Q: What does ML-r2SCAN give for a-Ni0.6Hf0.17B0.23 (remark: a learned potential made the glass; the modulus is about 15% above a fully relaxed glass's)?
A: The elastic modulus is 149 GPa.

Q: What does ML-r2SCAN+rVV10 give for glassy Al0.52Te0.3Lu0.18O1.65 (remark: a learned potential made the glass)?
A: The elastic modulus is 93 GPa.

Q: What does ML-r2SCAN+rVV10 give for amorphous Ag14Ge16Ga28Sn42 (remark: a learned potential made the glass)?
A: The elastic modulus is 53 GPa.

Task: estimate the ML-r2SCAN+rVV10 result for glassy In0.36Ge0.06Te0.58 (remark: a learned potential made the glass).
Answer: elastic modulus 27 GPa

Q: What does ML-r2SCAN+rVV10 give for glassy In0.86Si0.07Al0.07O1.535 (remark: a learned potential made the glass)?
A: The elastic modulus is 107 GPa.

Task: estimate the ML-r2SCAN+rVV10 result for glassy Nb0.48Ta0.4Hf0.12O2.44 (remark: a learned potential made the glass).
Answer: elastic modulus 80 GPa

Task: estimate the ML-r2SCAN+rVV10 result for glassy Sr0.51Ge0.32Sb0.17 (remark: a learned potential made the glass).
Answer: elastic modulus 35 GPa

Q: What does ML-r2SCAN give for amorphous Fe70B24Al6 (remark: a learned potential made the glass; the modulus is about 15% above a fully relaxed glass's)?
A: The elastic modulus is 182 GPa.

Task: estimate the ML-r2SCAN+rVV10 result for glassy Ta0.53Si0.43Hf0.04O2.265 (remark: a learned potential made the glass).
Answer: elastic modulus 76 GPa

Q: What does ML-r2SCAN+rVV10 give for amorphous La27Ta60N6H7 at 2.690 g/cm³ (remark: a learned potential made the glass)?
A: The elastic modulus is 97 GPa.

Q: What does ML-r2SCAN+rVV10 give for amorphous Si50La50 oxide (remark: a learned potential made the glass)?
A: The elastic modulus is 77 GPa.

Task: estimate the ML-r2SCAN result for amorphous Ni57La43 (remark: a learned potential made the glass; the modulus is about 15% above a fully relaxed glass's).
Answer: elastic modulus 42 GPa

Q: What does ML-r2SCAN+rVV10 give for amorphous C79H21 at 2.665 g/cm³ (remark: a learned potential made the glass)?
A: The elastic modulus is 480 GPa.

Task: estimate the ML-r2SCAN+rVV10 result for glassy Ge0.26Sb0.37Te0.37 (remark: a learned potential made the glass).
Answer: elastic modulus 29 GPa

Q: What does ML-r2SCAN+rVV10 give for glassy Sr0.72W0.28O1.56 (remark: a learned potential made the glass)?
A: The elastic modulus is 48 GPa.

Q: What does ML-r2SCAN give for a-Ni0.65W0.27Cu0.08 (remark: a learned potential made the glass; the modulus is about 15% above a fully relaxed glass's)?
A: The elastic modulus is 159 GPa.